Estimates, from a fitted model

For each compound: ML-estimated melting temperature [kelvin]; ML-estimated bulk modulus [GPa]; ML-estimated average volume per atom [Å³]; ML-estimated Debye temperature [K]
Cs9Bi3PTi2 = 821, 13.3, 45.0, 99.7
Ba2Al = 880, 17.0, 43.1, 141
Nb2SnPbO8 = 1584, 131, 13.01, 375
potassium calcium trifluoride (KCaF3) = 1409, 50, 16.75, 419
P5Rh3 = 1653, 189, 14.90, 535
La26In9Ru8 = 1069, 49.1, 30.1, 167
Rb3YI6 = 909, 10.4, 47.6, 108
W0.71Mo0.29C (space group P-6m2) = 3153, 392, 10.33, 685